Calculated results with some random noise added

ferroelectric orthorhombic HfO2, Al_Hf substitution by approximate HSE06 → ε(0/-1) referenced to the valence band edge 0.4 eV